According to ML-r2SCAN+rVV10, Fm-3m LaSb(100) on Fd-3m TiW(110) [bcc (110)] has a work function difference (film minus the substrate) of -0.79 eV.
According to ML-r2SCAN+rVV10, FeB(110) deposited on YMg(111) has a work function difference (film minus the substrate) of 2.13 eV.
According to ML-r2SCAN+rVV10, Ti₅Si₄(001) deposited on Hf₃Te₂(001) has a work function difference (film minus the substrate) of -0.27 eV.
According to ML-r2SCAN+rVV10, Cmmm Ta5B6(010) on Fm-3m Ca(110) has a work function difference (film minus the substrate) of 2.44 eV.
At the ML-r2SCAN+rVV10 level, HfGe₂(001) deposited on Ta₂N(0001) shows a work function difference (film minus the substrate) of -0.48 eV.
According to ML-r2SCAN+rVV10, NbIr₃(111) deposited on CuAl(001) has a work function difference (film minus the substrate) of 1.04 eV.
At the ML-r2SCAN+rVV10 level, Pm-3m ZrRu(100) on I4/mmm WSi2(001), fit 3 shows a work function difference (film minus the substrate) of -0.50 eV.
According to ML-r2SCAN+rVV10, HoTe(100) deposited on TiSi(110) has a work function difference (film minus the substrate) of -0.74 eV.
According to ML-r2SCAN+rVV10, BaAg₂(011) deposited on PrHg(110) has a work function difference (film minus the substrate) of -1.05 eV.
At the ML-r2SCAN+rVV10 level, Ti₅Si₃(10-10) deposited on MoGe₂(001) shows a work function difference (film minus the substrate) of -0.55 eV.
According to ML-r2SCAN+rVV10, YPt₃(100) deposited on α-W(110) has a work function difference (film minus the substrate) of 0.38 eV.
At the ML-r2SCAN+rVV10 level, NbP(001) deposited on ZrSi₂(010) shows a work function difference (film minus the substrate) of -1.06 eV.
According to ML-r2SCAN+rVV10, Fd-3m ZrW2(110) on Pm-3m MgPd(100) has a work function difference (film minus the substrate) of -0.54 eV.
At the ML-r2SCAN+rVV10 level, HfTe₃(001) deposited on Nb₃Te₄(10-10), lattice match 2 shows a work function difference (film minus the substrate) of 1.32 eV.
According to ML-r2SCAN+rVV10, P63/mmc Ti(0001) on Cmcm ZrSi(111) has a work function difference (film minus the substrate) of 0.45 eV.
According to ML-r2SCAN+rVV10, Sn(101) deposited on BaAg₂(011) has a work function difference (film minus the substrate) of 1.95 eV.